non-crystalline Al0.04As0.78Te0.18 by an ML model of a learned potential => density 4.84 g/cm³
CdBeS2 (space group I-42d, tetragonal) by ML-DFT-r2SCAN => static dielectric constant 8.8